Estimates for ideal, clean interfaces

With surrogate r²SCAN+rVV10, we obtain for Sc(0001) on ZnGa2O4(001) (spinel structure) (remark: this method failed a lab check: a work of adhesion's change between two substrates) a work of separation of 3.22 J/m².
Calculations on P4/mmm CoPt(001) on C2221 BaNb2O6(010) with surrogate r²SCAN+rVV10 (remark: this method failed a lab check: work of separation) yield a work of separation of 1.25 J/m².